Estimates, from a fitted model

# ML-estimated formation enthalpy [eV/at.]; ML-estimated Debye temperature θ_D [K]; ML-estimated thermal conductivity [W/(m K)]; ML-estimated shear modulus [GPa]
K2PbAuF9 -2.1 190 0.76 11
LiH2ClO3 -0.77 320 1.2 11
ZrFe -0.19 390 46 65
K2Se3O10 -1.1 260 1.8 13
CdAg2Se2 -0.35 170 0.44 16
TiCd0.9Zn0.1O3 -2.6 460 2.7 65
Nd3Ta2Sb5S2 -1.1 230 4.9 42
Sb3Fe2 -0.08 280 2.9 47
Al2CrCo -0.34 560 19 90
OsBr2O -0.62 180 3.1 22
Ag3WNO3 -0.79 170 0.9 13
SiN3 -0.24 740 34 66
VCl5 -1.1 170 1.3 5.7
Ti2Co3Sn3 -0.35 380 7.0 68
N13Si3.85Sn0.15 -0.14 540 16 32
LuY2 -0.10 210 12 26
FeF4 -2.0 290 2.8 17
Fe2Si3 -0.34 700 11 120
CeBrO -3.3 250 2.5 31
Mn3N7 0.19 430 10 37
LiSe3 -0.49 200 1.3 12
Yb5Pt3 -1.0 160 10 26
GdAl5 -0.31 390 22 45
GdO2 -3.3 400 5.3 65
Ba3GaO4F -3.0 310 1.6 40
MnGa3 -0.17 360 15 56
GaCdO3 -1.8 420 8 56
NaCs2ErBr6 -2.2 150 0.51 9
SmTe2 -1.4 210 17 28
NbAl0.6Cu1.4 -0.22 360 16 77
Sc6Zn3Sb2Te9 -1.1 220 1.5 24
TaI4F -1.0 110 0.71 8